Approximate values from a learned model (not calculations)

We ran ML-DFT (r2SCAN) on MnNiIr3Pt2Au3 in I4/mmm and found that its spin polarization P at the Fermi energy is -6 %.